crystal; space group; theory; plasma frequency [eV]
Ba6Sc3SnGe21Os36; #71; ML-r2SCAN; 2.27